## CuMgScTe3 in P2_1/m, No. 11, F substituting for Te
ML-r2SCAN+rVV10 with HSE06 band edges results
remark: further charges may be stable
transition level above valence band (0/-1): 0.80 eV

## ZnAlSbTe in R3m, No. 160, Li substituting for Zn
ML-r2SCAN+rVV10 with HSE06 band edges results
remark: further charges may be stable
transition level above valence band (0/-1): 0.04 eV